Machine-learning estimates for real and hypothetical materials

## cubic Ba2MgWO6(110) grown on hexagonal MoSe2(0001)
ML-r2SCAN+rVV10 with HSE06 band edges results
valence band offset ΔEv (positive if lower in MoSe2): -1.82 eV

## hexagonal CdS(11-20) grown on tetragonal CaWO4(001)
ML-r2SCAN+rVV10 with HSE06 band edges results
valence band offset ΔEv (positive if lower in CaWO4): 2.10 eV